ML estimates for materials that may not exist (not simulated directly):

Calculations on the (10-10) surface of La3WO6(YO3) (P63) with ML-DFT-r2SCAN yield a filled surface-state level above E_v of 0.379 eV.
With ML-DFT-r2SCAN, we obtain for the (001) surface of tetragonal Cs2CuF6 (I4/mmm) a filled surface-state level above E_v of 0.187 eV.
Calculations on the (10-10) surface of rhombohedral SrPtF6 (R-3m) with ML-DFT-r2SCAN yield a filled surface-state level above E_v of 0.416 eV.
Calculations on the (100) surface of Zn2Ge7O16 (P-4b2) with ML-DFT-r2SCAN yield a filled surface-state level above E_v of 0.72 eV.
With ML-r2SCAN+rVV10, we obtain for the (100) surface of orthorhombic ordered K0.5Li0.5Te (Pnma) a filled surface-state level above E_v of 0.173 eV.
Calculations on the (001) surface of monoclinic S2H8Cl2CuB4 (C2/c) with ML-r2SCAN+rVV10 yield a filled surface-state level above E_v of 0.156 eV.
With ML-DFT-r2SCAN, we obtain for the (11-2) surface of monoclinic Ca2TiOF6 (Cc) a filled surface-state level above E_v of 0.423 eV.
Calculations on the (001) surface of WSF3 (P212121) with ML-r2SCAN+U yield a filled surface-state level above E_v of 0.213 eV.
Calculations on the (10-1) surface of monoclinic ordered K0.5Rb0.5HN3 (P2_1/m) with ML-DFT-r2SCAN yield a filled surface-state level above E_v of 0.230 eV.
Calculations on the (112) surface of tetragonal scandium thiophosphate (ScPS4) (I4_1/acd) with ML-DFT-r2SCAN yield a filled surface-state level above E_v of 0.180 eV.
Calculations on the (10-1) surface of monoclinic LiNaHfO3 (C2/c) with ML-DFT-r2SCAN yield a filled surface-state level above E_v of 0.265 eV.
Calculations on the (102) surface of RaCuSeF (P4/nmm) with ML-DFT-r2SCAN yield a filled surface-state level above E_v of 0.188 eV.
Calculations on the (01-15) surface of rhombohedral ordered Na2Ta0.5Nb3.5O11 (R-3m) with ML-r2SCAN+rVV10 yield a filled surface-state level above E_v of 0.497 eV.
Calculations on the (10-14) surface of rhombohedral perovskite lanthanum cobaltate with ML-DFT-r2SCAN yield a filled surface-state level above E_v of 0.239 eV.
With ML-DFT-r2SCAN, we obtain for the (110) surface of pyrochlore ytterbium dititanate a filled surface-state level above E_v of 0.206 eV.
Calculations on the (001) surface of monoclinic GdTaS4 (P2/c) with ML-DFT-r2SCAN yield a filled surface-state level above E_v of 0.207 eV.
Calculations on the (011) surface of orthorhombic Ba6Tm6Pd3S15O4 (P2_12_12_1) with ML-DFT-r2SCAN yield a filled surface-state level above E_v of 0.359 eV.
With ML-DFT-r2SCAN, we obtain for the (101) surface of tetragonal SrFeAsO (P4/nmm) a filled surface-state level above E_v of 0.176 eV.
Calculations on the (101) surface of orthorhombic SrAlCuO3 (Pnma) with ML-r2SCAN+rVV10 yield a filled surface-state level above E_v of 0.266 eV.
With ML-DFT-r2SCAN, we obtain for the (102) surface of triclinic Gd3NbO7 (P-1) a filled surface-state level above E_v of 0.230 eV.
Calculations on the (001) surface of K2AgTlO3 (P21/c) with ML-DFT-r2SCAN yield a filled surface-state level above E_v of 0.246 eV.
Calculations on the (100) surface of monoclinic ordered RbLiFe2Br3.5Cl3.5 (P2_1/c) with ML-r2SCAN+U+rVV10 yield a filled surface-state level above E_v of 0.152 eV.
With ML-DFT-r2SCAN, we obtain for the (102) surface of Al4C2TeS (I-4) a filled surface-state level above E_v of 0.66 eV.
With ML-DFT-r2SCAN, we obtain for the (100) surface of monoclinic RhAs2O6 (C2/m) a filled surface-state level above E_v of 0.243 eV.